NiFe₂AuSr [Imm2, #44] was studied in ML-DFT (r2SCAN), where its elastic constant (C44) equals 38.5 GPa.
Within ML-DFT (r2SCAN), IrBi₂O₆ [Pc, #7] is found to have an elastic constant (C44) of 57.1 GPa.
Within ML-DFT (r2SCAN), Ag3TaSe3S [R3m] is found to have an elastic constant (C44) of 7.3 GPa.
Within ML-DFT (r2SCAN), RuAs₃O₉ [P1̄, #2] is found to have an elastic constant (C44) of 28.7 GPa.
ScTe₃PdCo [P6/mmm, #191] was studied in ML-DFT (r2SCAN), where its elastic constant (C44) equals 20.3 GPa.
Within ML-DFT (r2SCAN), ZrGe₆Ir [P4/mmm, #123] is found to have an elastic constant (C44) of 53.8 GPa.
Nb₃Li₂O₆H [P6̄m2, #187] was studied in ML-DFT (r2SCAN), where its elastic constant (C44) equals 33.0 GPa.
Within ML-r2SCAN+rVV10, Ta3MnNb2Se5S6 [P3m1] is found to have an elastic constant (C44) of 9.3 GPa.
Y3HfGa3Mo2S13 [P212121] was studied in ML-DFT (r2SCAN), where its elastic constant (C44) equals 39.7 GPa.
Within ML-r2SCAN+rVV10, ordered Mg₀.₇₅Cd₀.₂₅S [Pmn2₁, #31] is found to have an elastic constant (C44) of 19.1 GPa.
Within ML-r2SCAN+U, TiNb2O4 [R-3m] is found to have an elastic constant (C44) of 59.9 GPa.
Al₃BSe₄O₄ [P1, #1] was studied in ML-r2SCAN+rVV10, where its elastic constant (C44) equals 17.2 GPa.
Li4Ir9Rh3 [Pm-3m] was studied in ML-DFT (r2SCAN), where its elastic constant (C44) equals 154.8 GPa.
Mn4SeS3 [I4/mmm] was studied in ML-DFT (r2SCAN), where its elastic constant (C44) equals 39.6 GPa.
Within ML-DFT (r2SCAN), Ir₄MnLa₂Si₃ [P4̄m2, #115] is found to have an elastic constant (C44) of 71.1 GPa.
Within ML-r2SCAN and HSE06, NaO₃ [Imm2, #44] is found to have an elastic constant (C44) of 10.2 GPa.